Machine-learned estimates follow: all values approximate what the named method would give, and none is a calculation or measurement. Some random noise has been added.

The ML-predicted HSE06 prediction for the binding energy (neutral pair from neutral constituents, energy cost of separating the pair) of a vacancy of O next to B on Mg's site in MgO (Fm-3m) is about 1.5 eV.
At the ML-predicted HSE06 level, the pairing energy (positive if bound) for neutral pair from neutral constituents for a pair made of As replacing Hf and Re replacing Hf in m-HfO2 is about 5.1 eV.
Modelling the (Ta_i + F_i) complex in ceria (CeO2) with ML-predicted HSE06, one finds that the pair binding energy for neutral defects (positive means attraction) is 2.9 eV.
Modelling F on O's site next to interstitial C in alpha-quartz GeO2 (P3121) with ML-predicted HSE06, one finds that the complex binding energy for neutral pair from neutral constituents (isolated defects minus complex) is 2.4 eV.
Method: ML-predicted HSE06; property: E_b for neutral pair from neutral constituents (> 0 is attractive); structure: the Li(Ce)–Taᵢ complex in ceria (CeO₂) (Fm3̄m); value: 6.7 eV.
For the pairing energy (neutral pair from neutral constituents, energy cost of separating the pair) of Pd on Zr's site next to interstitial O in HfZrO4 (Pc, an ordered alloy), ML-predicted HSE06 yields 0.6 eV.
[ML-predicted HSE06] The Eb (neutral defects, positive means attraction) for Sb on the Ce site next to a Ru interstitial defect in fluorite CeO₂ is about 2.6 eV.
When Mn on Cu's site next to interstitial Nb in Cu2O (Pn-3m) is treated with ML-predicted HSE06, the binding energy (positive if they attract) (between neutral defects) is about 1.63 eV.
ML-predicted HSE06 puts the binding energy (positive if they attract) (between neutral defects) for interstitial Cu next to interstitial N in α-quartz SiO2 (P3221) at 4.5 eV.
With exchange and correlation described by ML-predicted HSE06, the binding energy Eb (positive if bound) for neutral pair from neutral constituents for a B interstitial paired with substitutional Bi on the O site in θ-Al2O3 (C2/m) is about 3.3 eV.
As for the Ga–W complex (Ga_La–W_i) in rhombohedral perovskite AlLaO3, the complex binding energy (isolated defects minus complex) for neutral defects with ML-predicted HSE06 comes out at 5.0 eV.
Method: ML-predicted HSE06; property: association energy for neutral pair from neutral constituents (isolated defects minus complex); structure: interstitial N next to interstitial vanadium in α-quartz SiO2 (P3221); value: about 6.15 eV.
For Zr substituting for Mo adjacent to F substituting for S in 2H-molybdenum disulfide (No. 194), the binding energy (positive if they attract) (between neutral defects) expected from ML-predicted HSE06 is 2.32 eV.
The ML-predicted HSE06 prediction for the binding energy Eb for neutral defects (positive = bound) of selenium at the oxygen position adjacent to selenium at the oxygen position in zircon (ZrSiO4) is about -0.17 eV.
As for the H adatom paired with an extra H atom on the monolayer at nearest-neighbour distance in single-layer MoS₂, the pair stabilization energy (energy saved by combining two neutral defects into a neutral complex) with ML-predicted HSE06 comes out at about 2.2 eV.
Density functional theory with ML-predicted HSE06 puts the neutral-pair binding energy (positive when the pair is more stable than its separate neutral parts) for a single Se vacancy in single-layer MoSe₂ after capturing an added Mn atom on top of the layer at 2.10 eV.
